Wherever a method is named below, the value is a machine-learned estimate of what it would give, not a calculation or measurement. Some random noise has been added.

The impurity-modified work of separation for a layer of Ta(110) on a substrate of YAlO3(100) (orthorhombic perovskite structure) with a sheet density of 1.4e15 B atoms per cm² sandwiched between them (remark: not checked against measurements), according to estimated r2SCAN, is 1.54 J/m2.
The relaxed film-substrate work of separation that estimated r2SCAN+rVV10 assigns to an overlayer of Ag(001) on tugarinovite-type MoO2(100) with N impurities at 3.7e14 cm⁻² at the buried interface (remark: this method has passed no lab check, and failed one on pairs that react) is 1.0 J/m2.
In the case of Nb(110) bonded to FeB-type HfSi(210) with C at 1/4 monolayer coverage in between (remark: not checked against measurements), the work of separation from estimated r2SCAN is about 3.51 J/m2.
Here the impurity-modified work of separation for TiC(110) (rock salt structure) coated with Ba(110), with Cl at an areal density of 1.9 nm^-2 at the boundary (remark: this method has passed no lab check, and failed one on pairs that react) is given by estimated r2SCAN+rVV10 as 2.3 J/m².
Next is Ti-ended tetragonal perovskite-type PbTiO3(100) covered first with 9.2 C atoms per square nanometre and then with Mo(110) (remark: not checked against measurements), where estimated r2SCAN puts the relaxed separation energy per unit area at about 0.39 J/m2.
What does estimated r2SCAN+rVV10 give for the work of separation after relaxation of HfC(110) (rock salt structure) coated with In(101), with 11.3 atoms/nm² of N at the boundary (remark: this method has passed no lab check, and failed one on pairs that react)? about 1.73 J/m².
Estimated r2SCAN | the Ir(111)/BaO-ended cubic perovskite-type BaSnO3(001) interface after the addition of 8.8e14 atoms/cm² of F (remark: not checked against measurements) | work of separation (relaxed separated slabs minus the joined interface, per unit area, with the impurity on its preferred side) | 0.97 J/m2
Result for the W(110)/HfO2(210) (polar orthorhombic hafnia structure) stack with 9.6 atoms/nm² of H between the layers (remark: this method failed a lab check: a work of adhesion's change between two substrates), estimated r2SCAN+rVV10 level, work of separation: 1.4 J/m².
Density functional theory with estimated r2SCAN+rVV10 puts the work of adhesion (energy per area to part the interface into relaxed surfaces, leaving the impurity where the energy is lower) for rock salt-type MgO(110) coated with K(110), with an amount of F equivalent to 2.00 ML at the boundary (remark: this method failed a lab check: a work of adhesion's change between two substrates) at 1.3 J/m².
Estimated r2SCAN+rVV10 separation energy per unit area (after relaxation, impurity kept on the side that minimizes the energy) for Al(001) deposited over 13.7 atoms/nm² of C on C49-type TiSi2(001) (remark: this method has passed no lab check, and failed one on pairs that react): 1.2 J/m2.
Density functional theory with estimated r2SCAN puts the separation energy per unit area (after relaxation, impurity kept on the side that minimizes the energy) for Pb(001) on FeSi-type RhSi(110) with 0.62 ML of S trapped beneath the film (remark: not checked against measurements) at 0.2 J/m2.
We consider Na(110) bonded to B-ended MoB2(0001) (rhombohedral MoB2 structure) with 5.7e14 S atoms per square centimetre in between (remark: not checked against measurements), for which the estimated r2SCAN separation energy per unit area (after relaxation, impurity kept on the side that minimizes the energy) is 0.84 J/m².
Estimated r2SCAN+rVV10 | the Ir(001)-on-rutile-type TiO2(100) interface carrying N at a coverage of 0.18 ML (remark: this method failed a lab check: a work of adhesion's change between two substrates) | work of adhesion (energy per area to part the interface into relaxed surfaces, leaving the impurity where the energy is lower) | 1.37 J/m2
The estimated r2SCAN interfacial work of separation (both surfaces relaxed, impurity retained by the one that binds it more strongly) for Mg(0001) on NbC(001) (rock salt structure) with 0.92 ML of O between them (remark: not checked against measurements) is 1.1 J/m2.
Note on Pt(111) deposited over 1.0e15 H atoms per square centimetre on fluorite-type CaF2(111) (remark: this method failed a lab check: a work of adhesion's change between two substrates): impurity-modified work of separation with estimated r2SCAN+rVV10 is 0.12 J/m2.
The estimated r2SCAN prediction for the relaxed film-substrate work of separation of ruthenium diboride-type RuB2(210) covered first with 5.1 atoms/nm² of H and then with RuAl(110) (remark: not checked against measurements) is about 2.5 J/m2.
Next is a layer of Ir(111) on a substrate of rhombohedral MoB2-type MoB2(10-14) with 4.3 atoms/nm² of Cl sandwiched between them (remark: not checked against measurements), where estimated r2SCAN puts the interfacial work of separation at 0.70 J/m².
Using estimated r2SCAN+rVV10, we find that the work of separation after relaxation for a film of Hf(0001) on Hf-ended aluminium diboride-type HfB2(0001) with 8.4 atoms/nm² of Mn at the interface (remark: this method has passed no lab check, and failed one on pairs that react) is 4.37 J/m².
